# Properties predicted by machine learning for materials that may not exist

Crystal & Space group & System & Theory & Remark & Result \\
\hline
YThGeAs & R3m, rhombohedral & - & ML-r2SCAN+rVV10 & - & E_form -1.34 eV/atom \\
amorphous Tm0.9Al0.1O1.5 on GaN & - & - & ML-r2SCAN with hybrid band edges & a learned potential made the glass; this method failed a lab check; 4f levels left out & conduction band discontinuity ΔEc (positive if higher in Tm0.9Al0.1O1.5) 1.49 eV \\
amorphous silicon strontium oxynitride (Si0.76Sr0.24O0.377N0.922) & - & - & ML-r2SCAN+rVV10 & a learned potential made the glass & mass density ρm 3.36 g/cc \\
Rb2MgO2 & I4/mmm, tetragonal & Co-on-Mg substitution (Co_Mg) & ML-HSE06 & further charges may be stable & (0/-1) level relative to the valence band maximum 3.73 eV \\
Sc6GeSe5 & C2/m, monoclinic & - & ML-r2SCAN+rVV10 & - & predicted VBM–CBM gap 0.00 eV \\
Cr2Fe2Si6Ir9Rh7 & P2_1/m, monoclinic & - & ML-r²SCAN & - & E_form -0.55 eV/atom \\
Al(100) on top of CaO(100), fit 2 & - & - & ML-r2SCAN+rVV10 with HSE06 band edges & this method failed a lab check & barrier height ΦBn 1.80 eV \\
cubic double perovskite Cs2KInCl6 & - & - & ML-HSE06 & - & predicted VBM–CBM gap 5.17 eV \\
MnBaBr4 & I4_1/amd, tetragonal & - & ML-r2SCAN+U and HSE06 & - & static k value 6.9 \\
O-terminated diamond(001) with an YSb overlayer & - & - & ML-r²SCAN & - & areal energy density of the interface -3.98 J m⁻² \\
Cs2AgSbCl6 & Fm-3m, cubic & - & ML-r²SCAN & - & predicted VBM–CBM gap 1.61 eV \\
AlGaN2(000-1) with a TaMoN overlayer & - & - & ML-r2SCAN with HSE06 band edges & this method failed a lab check & barrier height ΦBn 1.92 eV \\
amorphous Se0.69Lu0.19As0.12 & - & - & ML-r2SCAN with HSE06's shift & a learned potential made the glass; this method failed a lab check & predicted optical band gap Eg from the Tauc plot 1.75 eV \\
Ba6PN2F3 & C2/m, monoclinic & - & ML-r²SCAN & - & effective mass of a hole (m*h) 4.4 m_e \\
GeSe(100)/SnO2(100) heterostructure & - & - & ML-r2SCAN+rVV10 with HSE06 band edges & - & valence band discontinuity ΔEv (positive if higher in GeSe) 3.22 eV \\
crystalline ReN electrode on ZrO2 & - & - & ML-r²SCAN & a learned potential made the glass; this method failed a lab check & effective metal work function 4.30 eV \\